ML estimates for known or invented materials.

With ML-r2SCAN, we obtain for a-Ti₀.₂₂C₀.₅₂H₀.₂₆ (1.984 g/cm3) (remark: a learned potential made the glass) a static dielectric constant of 13.8.